Formula, Method, Remark, Density [g/cm³]
CoFeSiB glass (atomic ratio Co:Fe:Si:B = 55:26:7:12), ML-r2SCAN meta-GGA, a learned potential made the glass, 7.91
amorphous Zr36B38W26, ML-r2SCAN meta-GGA, a learned potential made the glass, 9.55
"Si–Ti–P–O glass (17.6 at.% Si, 10.4 at.% Ti, 4.6 at.% P and 67.4 at.% O)", ML-r²SCAN+rVV10, a learned potential made the glass, 2.59
"Bi–Y–Ge–Ba–O glass (24.1 at.% Bi, 9.1 at.% Y, 4.3 at.% Ge, 2 at.% Ba and 60.5 at.% O)", ML-r²SCAN+rVV10, a learned potential made the glass, 7.15
"Si–W–O glass (29.9 at.% Si, 2.6 at.% W and 67.5 at.% O)", ML-r²SCAN+rVV10, a learned potential made the glass, 2.60
FeTaNiW glass (atomic ratio Fe:Ta:Ni:W = 55:22:16:7), ML-r2SCAN meta-GGA, a learned potential made the glass, 11.69
amorphous Nb53Ta40Y7 oxide, ML-r²SCAN+rVV10, a learned potential made the glass, 5.57
amorphous Hf69Si17Al11La3 oxide, ML-r²SCAN+rVV10, a learned potential made the glass, 7.58
"La–Y–Hf–O glass (18.6 at.% La, 14 at.% Y, 6.2 at.% Hf and 61.2 at.% O)", ML-r²SCAN+rVV10, a learned potential made the glass, 6.35
"Si–P–Al–Na–O glass (20.7 at.% Si, 8 at.% P, 2.7 at.% Al, 2 at.% Na and 66.6 at.% O)", ML-r²SCAN+rVV10, a learned potential made the glass, 2.31
CoHfZr glass (atomic ratio Co:Hf:Zr = 80:11:9), ML-r2SCAN meta-GGA, a learned potential made the glass, 9.66
"Al–La–O–N glass (37.6 at.% Al, 10 at.% La, 14.1 at.% O and 38.2 at.% N)", ML-r²SCAN+rVV10, a learned potential made the glass, 4.08
GeAsSbS glass (atomic ratio Ge:As:Sb:S = 28:44:4:24), ML-r²SCAN+rVV10, a learned potential made the glass, 4.38
"B–Al–Zr–La–O–N glass (19.2 at.% B, 18.3 at.% Al, 4.5 at.% Zr, 2.7 at.% La, 27.7 at.% O and 27.7 at.% N)", ML-r²SCAN+rVV10, a learned potential made the glass, 3.36
CoFeNb glass (atomic ratio Co:Fe:Nb = 57:28:15), ML-r2SCAN meta-GGA, a learned potential made the glass, 8.56
amorphous B76Zr24 oxynitride with 27% N, ML-r²SCAN+rVV10, a learned potential made the glass, 3.06
"In–Sn–Mg–Zn–O glass (25.6 at.% In, 7.2 at.% Sn, 4.4 at.% Mg, 2.8 at.% Zn and 60 at.% O)", ML-r²SCAN+rVV10, a learned potential made the glass, 6.48
NiB glass (atomic ratio Ni:B = 82:18), ML-r2SCAN meta-GGA, a learned potential made the glass, 8.53
amorphous Sr78Mg22 oxide, ML-r²SCAN+rVV10, a learned potential made the glass, 4.20
amorphous Ta62P21La17, ML-r2SCAN meta-GGA, a learned potential made the glass, 11.76
amorphous Ge59Ti41 oxynitride with 37% N, ML-r²SCAN+rVV10, a learned potential made the glass, 4.34
"Al–Ta–Ba–O glass (19.6 at.% Al, 9.8 at.% Ta, 8.3 at.% Ba and 62.3 at.% O)", ML-r²SCAN+rVV10, a learned potential made the glass, 5.18
amorphous Si64Cu36 oxynitride with 69% N, ML-r²SCAN+rVV10, a learned potential made the glass, 3.62
CoInB glass (atomic ratio Co:In:B = 65:4:31), ML-r2SCAN meta-GGA, a learned potential made the glass, 8.06
amorphous Sb19Lu10S71, ML-r²SCAN+rVV10, a learned potential made the glass, 3.82
amorphous Ti62Ga4Te34, ML-r²SCAN+rVV10, a learned potential made the glass, 5.32
GeSbTe glass (atomic ratio Ge:Sb:Te = 23:11:66), ML-r²SCAN+rVV10, a learned potential made the glass, 5.57
"Si–B–Zr–O–N glass (18.5 at.% Si, 13.2 at.% B, 6.1 at.% Zr, 48.5 at.% O and 13.7 at.% N)", ML-r²SCAN+rVV10, a learned potential made the glass, 2.78
amorphous Sn63In26Ga8W3 oxide, ML-r²SCAN+rVV10, a learned potential made the glass, 6.62
"Ta–Al–Zr–O glass (17.13 at.% Ta, 14.83 at.% Al, 0.99 at.% Zr and 67.05 at.% O)", ML-r²SCAN+rVV10, a learned potential made the glass, 6.09
TiZrSi glass (atomic ratio Ti:Zr:Si = 68:25:7), ML-r2SCAN meta-GGA, a learned potential made the glass, 5.15
"Zr–La–Ba–O glass (19 at.% Zr, 15.7 at.% La, 1.8 at.% Ba and 63.4 at.% O)", ML-r²SCAN+rVV10, a learned potential made the glass, 5.78